Estimated by a model fitted to DFT

{"compound": "film of Mo3Ga(111) on HfGeO4(112)", "method": "ML-predicted r²SCAN+rVV10", "remark": "this method failed a lab check: work of separation", "interfacial work of separation [J/m²]": 2.6}
{"compound": "P63/mmc Mo2GaC(0001) on Cmcm SrSn(111)", "method": "ML-predicted r²SCAN+rVV10", "interfacial work of separation [J/m²]": 2.6}
{"compound": "film of BAs(110) on cubic La2O3(110)", "method": "ML-predicted r²SCAN+rVV10", "interfacial work of separation [J/m²]": 0.8}
{"compound": "film of VB2(10-12) on Nb3Se4(10-10)", "method": "ML-predicted r²SCAN+rVV10", "interfacial work of separation [J/m²]": 2.1}
{"compound": "film of SrSn(001) on SrO(100)", "method": "ML-predicted r²SCAN+rVV10", "remark": "this method failed a lab check: work of separation", "interfacial work of separation [J/m²]": 0.5}
{"compound": "film of Ag2F(10-10) on Co2MnSn(100)", "method": "ML-predicted r²SCAN+rVV10", "interfacial work of separation [J/m²]": 2.6}
{"compound": "film of NaBr(100) on LiF(100)", "method": "ML-predicted r²SCAN+rVV10", "interfacial work of separation [J/m²]": 0.2}
{"compound": "I4/mcm Ta2Si(211) on Fm-3m CaF2(111)", "method": "ML-predicted r²SCAN+rVV10", "remark": "this method failed a lab check: work of separation", "interfacial work of separation [J/m²]": 0.7}
{"compound": "Pnma PtSi(100) on Pnma Ni2Si(101)", "method": "ML-predicted r²SCAN+rVV10", "interfacial work of separation [J/m²]": 3.3}
{"compound": "P4/mbm Mo3B2(100) on I4/m Ti5Se4(110)", "method": "ML-predicted r²SCAN+rVV10", "interfacial work of separation [J/m²]": 2.4}
{"compound": "film of Nb3S4(11-20) on BaSe(100)", "method": "ML-predicted r²SCAN+rVV10", "remark": "this method failed a lab check: work of separation", "interfacial work of separation [J/m²]": 0.4}
{"compound": "film of PrMg(100) on MnPt(101)", "method": "ML-predicted r²SCAN+rVV10", "interfacial work of separation [J/m²]": 2.8}
{"compound": "film of In(001) on trigonal La2O3(01-11)", "method": "ML-predicted r²SCAN+rVV10", "remark": "this method failed a lab check: work of separation", "interfacial work of separation [J/m²]": 0.6}
{"compound": "film of ZrRh3(110) on Mo(111)", "method": "ML-predicted r²SCAN+rVV10", "interfacial work of separation [J/m²]": 5.4}
{"compound": "film of Rh(100) on cubic LaAlO3(110)", "method": "ML-predicted r²SCAN+rVV10", "remark": "this method failed a lab check: work of separation", "interfacial work of separation [J/m²]": 1.8}
{"compound": "Pm-3m Pd3Sn(111) on R-3c InF3(01-12)", "method": "ML-predicted r²SCAN+rVV10", "remark": "this method failed a lab check: work of separation", "interfacial work of separation [J/m²]": 0.7}
{"compound": "film of Tl(10-10) on Ta6S(001)", "method": "ML-predicted r²SCAN+rVV10", "interfacial work of separation [J/m²]": 2.3}
{"compound": "Fm-3m GeTe(100) on Fm-3m KBr(100)", "method": "ML-predicted r²SCAN+rVV10", "interfacial work of separation [J/m²]": 0.2}
{"compound": "I4/mcm Ir3Si(001) on Pnma CsPbBr3(010)", "method": "ML-predicted r²SCAN+rVV10", "remark": "this method failed a lab check: work of separation", "interfacial work of separation [J/m²]": 1}
{"compound": "film of Ag(111) on MgCu2(100)", "method": "ML-predicted r²SCAN+rVV10", "interfacial work of separation [J/m²]": 2.3}
{"compound": "film of Co2AlSi2(0001) on K2PdCl4(100)", "method": "ML-predicted r²SCAN+rVV10", "remark": "this method failed a lab check: work of separation", "interfacial work of separation [J/m²]": 0.3}
{"compound": "Sr-terminated SrSnO3(010)/CuPd(110) interface", "method": "ML-predicted r²SCAN+rVV10", "remark": "this method failed a lab check: a work of adhesion's change between two substrates", "interfacial work of separation [J/m²]": 1}
{"compound": "film of CsHgF3(100) on MgH2(100)", "method": "ML-predicted r²SCAN+rVV10", "interfacial work of separation [J/m²]": 2}
{"compound": "film of Mo2N(101) on Zr3Al3C5(0001)", "method": "ML-predicted r²SCAN+rVV10", "interfacial work of separation [J/m²]": 3.5}
{"compound": "film of Ni3Ge(111) on monoclinic MoO2(10-1)", "method": "ML-predicted r²SCAN+rVV10", "interfacial work of separation [J/m²]": 1.3}
{"compound": "film of Ta(111) on LaCuO3(01-12)", "method": "ML-predicted r²SCAN+rVV10", "interfacial work of separation [J/m²]": 7.7}
{"compound": "4H-type SiC(11−20)/Sc(0001) interface", "method": "ML-predicted r²SCAN+rVV10", "remark": "this method failed its lab check", "interfacial work of separation [J/m²]": 4.2}
{"compound": "film of Ir3Ge7(100) on Ta(110)", "method": "ML-predicted r²SCAN+rVV10", "interfacial work of separation [J/m²]": 3.7}
{"compound": "Pm-3m HfIr3(111) on Cmc21 Si2N2O(100)", "method": "ML-predicted r²SCAN+rVV10", "remark": "this method failed a lab check: work of separation", "interfacial work of separation [J/m²]": 3.4}
{"compound": "film of Pt6Si5(001) on CaPtO3(001)", "method": "ML-predicted r²SCAN+rVV10", "remark": "this method failed a lab check: work of separation", "interfacial work of separation [J/m²]": 2.4}
{"compound": "F-43m GaN(111)B on Fdd2 PtF4(100)", "method": "ML-predicted r²SCAN+rVV10", "interfacial work of separation [J/m²]": 1.9}
{"compound": "film of Mn2Au(001) on ZnSnAs2(110)", "method": "ML-predicted r²SCAN+rVV10", "remark": "this method failed a lab check: work of separation", "interfacial work of separation [J/m²]": 2.1}